Machine-learning estimates, not calculations

Formula, Space group, System, Theory, Remark, Result
"SiGe, ordered as zinc blende (the real alloy is random)", -, first-neighbour pair formed by one Fe atom in place of a host Si atom and the I-on-Si substitution, ML-predicted HSE06, shallow levels aren't counted, ε(+1/0) referenced to the valence band edge 0.86 eV
zinc-blende GaAs, F-43m, Ta on Ga's site next to Zn on Ga's site, estimated HSE06, -, binding energy evaluated at mid-gap 0.53 eV
wurtzite GaN, -, one Hf atom in place of a host Ga atom immediately neighbouring substitutional Ni on the Ga site, ML-estimated HSE06, -, binding energy (positive if they attract) (between neutral defects) 2.74 eV
"hafnon, HfSiO4", -, complex of Sn substituting for Hf and interstitial O at nearest-neighbour separation, ML-estimated HSE06, shallow levels aren't counted, "+1/0 level, VBM-referenced 1.03 eV"
CaF2, -, "interstitial Hf atom in charge state +4, fluorite-type", ML-r2SCAN, -, migration barrier 3.06 eV
zinc-blende SiC, -, Fe_C-H_i pair, ML-HSE06, -, binding energy with the Fermi level at mid-gap 1.01 eV
monoclinic ZrO2, -, O interstitial in the first coordination shell of Si occupying one O site, ML-predicted HSE06, -, binding energy (positive if they attract) (Si_O(+4) + O_i(0) → Si_O–O_i(+4)) 4.29 eV
HfO2, Pca21, nearest-neighbor pair of a Na atom at an interstitial site and N on the O site, ML-HSE06, -, binding energy evaluated at the conduction band's bottom 0.09 eV
hexagonal BN, -, complex of Hf replacing a B atom and Zr on the B site, ML-predicted HSE06, shallow levels aren't counted, energy of the 0/-1 transition above the valence band top 4.62 eV
monoclinic Ga2O3, -, Mo at a site normally held by Ga paired with Si substituting for O at nearest-neighbour distance, ML-HSE06, shallow levels aren't counted, thermodynamic charge transition level (0/-1) from the valence band 3.35 eV
α-quartz SiO2, -, Nb substituting for Si paired with a Li_i interstitial, estimated HSE06, -, energy released by the reaction Nb_Si(0) + Li_i(-1) → Nb_Si–Li_i(-1) 1.92 eV
Si2N2O, Cmc21, complex of boron substituting for silicon and fluorine replacing a nitrogen atom, ML-estimated HSE06, -, fixed-charge binding energy for B_Si(-1) + F_N(0) → B_Si–F_N(-1) 0.73 eV
bixbyite In2O3, -, Zn on In's site next to interstitial N, ML-predicted HSE06, shallow levels aren't counted, E_C − ε(+2/+1) 1.64 eV
α-Al2O3, -, Nb_Al-Na_i complex, estimated HSE06, -, binding energy of the neutral pair 1.91 eV
diamond, -, P on C's site next to interstitial F, ML-predicted HSE06, -, binding energy (positive if they attract) (P_C(+1) + F_i(-1) → P_C–F_i(0)) 0.97 eV
"crystalline InGaZnO4, with Ga and Zn ordered in rows", -, Fe_Ga substitution next to a V_In vacancy, ML-HSE06, -, binding energy when E_F lies at the valence band's top 0.32 eV